Approximate values from a learned model for materials that may not exist

| Compound | Space group | Method | Remark | Result |
|---|---|---|---|---|
| WSi2O7 | P4bm | ML-r2SCAN+rVV10 | - | hole effective mass m_h* 2.70 m0 |
| CdCu3O2F6 | Pm | ML-r2SCAN meta-GGA | - | incompressibility 79 GPa |
| CuZn(110)/SrF2(111) | - | ML-r2SCAN+rVV10 | this method failed a lab check | interface separation energy 0.40 J/m² |
| Ba3Sc4SiO11 | R-3 | ML-r2SCAN+rVV10 | - | effective mass of electrons 2.52 m0 |